Machine-learning estimates, not calculations

rhombohedral HgIn (101̄4) covered by monoclinic Nb₂Se (100) | estimated r2SCAN+rVV10 | separation work: 1.44 J/m²
tetragonal Zr₂Si (101) covered by fcc Ag (100) | estimated r2SCAN+rVV10 | separation work: 2.39 J/m²
Fm-3m Ac(111) on C2/m Al2O3(100) | estimated r2SCAN+rVV10 (remark: this method failed a lab check: work of separation) | separation work: 0.63 J/m²
monoclinic Al₂O₃ (100) covered by cubic SrS (100) | estimated r2SCAN+rVV10 | separation work: 0.45 J/m²
anti-ThCr2Si2-type Gd₂BiO₂ (103) covered by orthorhombic CoB (110) | estimated r2SCAN+rVV10 | separation work: 2.09 J/m²
CrB-type TaB (111) covered by bcc K (111) | estimated r2SCAN+rVV10 | separation work: 1.05 J/m²
Sr (111) on top of SiO₂ (110) (rutile structure) | estimated r2SCAN+rVV10 (remark: this method failed a lab check: a work of adhesion's change between two substrates) | ideal work of separation (W_sep): 1.22 J/m²
cubic BP (100) covered by orthorhombic YGe₃ (010) | estimated r2SCAN+rVV10 (remark: this method failed a lab check: work of separation) | separation work: 2.43 J/m²
antifluorite K₂S (111) covered by rhombohedral NiTiO₃ (0001) | estimated r2SCAN+rVV10 | separation work: 1.56 J/m²
olivine-type BeAl₂O₄ (100) covered by orthorhombic CaAg (001) | estimated r2SCAN+rVV10 (remark: this method failed a lab check: work of separation) | separation work: 2.51 J/m²
L12 ThRh₃ (111) covered by perovskite Ti₃AlC (110) | estimated r2SCAN+rVV10 | separation work: 4.46 J/m²
orthorhombic LaAsTe (100) covered by hexagonal WC (101̄1) | estimated r2SCAN+rVV10 (remark: this method failed a lab check: work of separation) | separation work: 2.09 J/m²